Compound; Space group; Theory; Predicted band-gap energy [eV]
B12H14BiBr5S2; P21/c; ML-HSE06; 3.50
MgBeGeSiN4; Pmc21; ML-HSE06; 4.95
CaHfWO₆; No. 146; ML-HSE06; 5.05
Sc₇GaAs₇PO₃₂; No. 18; ML-DD-r2SCANH with spin-orbit coupling; 7.27
Cu₂USeTe₂; No. 12; ML-HSE06; 0.97
La₅Si₃N; No. 140; ML-HSE06; 0.00
Ge₂W₂Mo₃N₄Te₆O₂; No. 143; ML-HSE06; 0.32
CaZn₂Ag₃Sn₆O₁₈; No. 14; ML-HSE06; 1.39
BaAlInB₄O₁₀; No. 2; ML-HSE06; 6.13
K2CaGeSe4; R-3m; ML-HSE06; 2.27
AgIn₃P₂Se₂; No. 115; ML-QSGW; 1.31
HfSnO4; Cmmm; ML-HSE06; 4.12
ZnP₂O₆; No. 14; ML-HSE06; 6.94
Li₂GaAlSe₂S₂; No. 5; ML-GW (G0W0 from r2SCAN); 4.67
AgRhS₂; No. 166; ML-HSE06; 1.65
Ac₃Al₃P₄O₁₉; No. 10; ML-DD-r2SCANH with spin-orbit coupling; 8.80